Estimates from a network trained on simulations for possibly hypothetical materials:

| compound | symmetry | functional | modulus of rigidity (G) [GPa] |
|---|---|---|---|
| Mo3SnN | P-43m | ML-DFT (PBEsol) | 73 |
| Ga₁₁WSi₂₄ | C2, monoclinic | ML-DFT (r2SCAN) | 56 |